intermetallic Tc₀.₈₅Dy₀.₁₅ (ML-estimated hardness: 5.9 GPa)
Recall that the ML-estimated hardness of intermetallic LaFe₁₀Mo₂ is 7.9 GPa.